Formula  Symmetry  System  Method  Valence band maximum below the vacuum level [eV]
(100)-oriented monoclinic BeBiO4H2 surface  C2/m  -  ML-r²SCAN+rVV10  5.42
(0001)-oriented trigonal Ti2CsSbO6 surface  P-3  -  ML-r²SCAN  4.22
(010)-oriented monoclinic NiMg2Se3 surface  Cc  -  ML-r²SCAN+rVV10  5.80
(10-2)-oriented monoclinic CsSi8H surface  P2_1/m  -  ML-r²SCAN  3.64
(001)-oriented tetragonal ZrYSiO5 surface  P4_32_12  -  ML-r²SCAN  3.92
(10-1)-oriented monoclinic PbUSiO6·H2O surface  P2_1/c  -  ML-r²SCAN+rVV10  6.53
(010)-oriented monoclinic CdMgAgTlS4 surface  Pc  -  ML-r²SCAN  6.11
BeAl2S4  Fd-3m  (111) surface  ML-r²SCAN  5.90
(111)-oriented monoclinic Sc7GdO12 surface  C2/c  -  ML-r²SCAN  6.13
(001)-oriented tetragonal CuGe2PSe2 surface  I-4m2  -  ML-r²SCAN  4.78
(51-2)-oriented monoclinic Be5O5H surface  Cm  -  ML-r²SCAN  5.99
(10-10)-oriented trigonal Sn4Ag2Na2Se3S3 surface  P-3  -  ML-r²SCAN  4.57